amorphous Co38P31Si31 oxide; ML-DFT (r2SCAN) (remark: a learned potential made the glass); dielectric constant κ (static): 6.23
strontium aluminum tin silicide (Sr2AlSnSi2) (Fmmm); ML-DFT (r2SCAN); elastic shear modulus: 32.2 GPa
non-crystalline As0.54Te0.3Ge0.16; ML-r2SCAN+rVV10 (remark: a learned potential made the glass); Young modulus: 25.2 GPa
crystalline Mo3WN4 gate electrode on a-ZrO2, interfacial oxygen 2 nm⁻²; ML-DFT (r2SCAN) (remark: a learned potential made the glass); unrelaxed work of separation: 3.37 J m-2